Rough figures, taken from calculations and perturbed at random

With approximate DFT-HSE06, we obtain for a La-on-Hf substitution paired with a Si-on-Hf substitution (La$_{\mathrm{Hf}}$–Si$_{\mathrm{Hf}}$) in baddeleyite-type HfO$_{2}$ a (-/0) acceptor level above the valence band of 1.58 eV.